Approximate values: calculated results with some random noise added.

For Fe substituting for Al, Ga or In at the In0.5Al0.5P/In0.5Ga0.5P(001) interface (1.55×10¹⁴ atoms/cm²), the approximate r²SCAN segregation energy from bulk In0.5Al0.5P is -0.1 eV.
Using approximate r²SCAN, we find that the energy barrier for migration along [0 0 1] for interstitial H (H_i) diffusion in β-Si3N4 (P6_3/m, q=-1) is 1.2 eV.
The entry for ZnSe/ZnS0.625Te0.375 on ZnSe(001) records the approximate HSE06+SOC valence band offset (ZnSe relative to ZnS0.625Te0.375) as about -0.33 eV.
The approximate PBE0 functional places the (1-/3-) thermodynamic transition level above the valence band edge for the C–P complex (C_O–P_Si) in α-quartz SiO2 (remark: C_O–P_Si(-1) is lower with its parts further apart; C_O–P_Si(-3) has rearranged away from the named sites; the host may rearrange around C_O–P_Si(-3); C_O–P_Si(-3) may not be converged; at or just beyond a band edge in HSE06) at 8.3 eV.
The table lists the approximate r²SCAN with HSE06 band edges electron injection barrier for an YPt2/aluminum nitride (000-1) Schottky junction (remark: this method failed its lab check) as about 1.8 eV.
In the approximate r²SCAN+rVV10 description of vanadium diselenide/single-layer zirconium nitride chloride, the rigid work of separation is 0.06 J/m2.
Applied to the O–P complex (O_C–P_C) in 4H-SiC, approximate HSE gives the binding energy of the complex (energy cost of separating the pair) for neutral pair from neutral constituents as about 0.56 eV.
We consider LaSi on ZnO(000-1) (remark: this method failed its lab check), for which the approximate r²SCAN with HSE06 band edges hole injection barrier is 2.3 eV.
Within the approximate r²SCAN+rVV10 with HSE06 band edges approximation, the electron injection barrier for the ruthenium dioxide (100) [P4_2/mnm]/Bi4Te3(10-14) [R-3m] interface (remark: this method failed a lab check: a barrier's change between two metals on one substrate) takes the value 0.39 eV.
Question: For the Zn–vacancy complex (Zn_In–V_In) in bixbyite In2O3 (remark: the host may rearrange around Zn_In–v_In(+2); the host may rearrange around Zn_In–v_In(+1)), what is the (2+/1+) thermodynamic transition level above the valence band edge in approximate HSE? Answer: about 0.2 eV.
Next is the interface of InAlSb (In content 18.75%) with In0.0625Ga0.9375As0.1875Sb0.8125, pseudomorphic on InAs(001), where approximate HSE06+SOC puts the conduction band offset (In0.0625Ga0.9375As0.1875Sb0.8125 relative to In0.1875Al0.8125Sb) at -0.5 eV.
Within approximate r²SCAN, the segregation free energy at grain boundaries (ΔF_seg) for Re in hcp Co at 500 K comes to -0.1 eV.
The approximate dielectric-dependent hybrid+SOC valence band offset (β-Al0.25Ga1.75O3 relative to β-AlIn0.5Ga0.5O3) for the interface of β-(Al0.125Ga0.875)2O3 with β-AlIn0.5Ga0.5O3, pseudomorphic on β-Ga2O3(001) (remark: this method failed a lab check: barrier for holes) is about -0.20 eV.
With approximate r²SCAN with hybrid band edges, the valence band offset (4H-SiC relative to AlLaO3) for the AlLaO3/4H-SiC interface (remark: a learned potential made the glass) is about 2.7 eV.
Density functional theory with approximate r²SCAN puts the Em (3D) for interstitial F (F_i) diffusion in ordered zinc-blende SiGe (F-43m, q=-1) at 1.1 eV.
Based on approximate r²SCAN+rVV10 with HSE06 band edges, the electron injection barrier for Ti3C2Cl2/single-layer MoSi2N4 (remark: this method failed a lab check: a barrier's change between two contacts, against spectra) is estimated at 1.2 eV.
